Estimates, from a fitted model

ML-estimated elastic constant C13 [GPa]:
Be2 Ge1 O6 Ti1, 122
NaInF4 (sodium indium fluoride), 40.2
Ti0.2Nb0.8B1.97 (titanium niobium boride), 164
Ge1 Mg1 S3, 25.1
Ge2 Mo5 Si1, 142
intermetallic Sc0.8Pr0.2, 28.1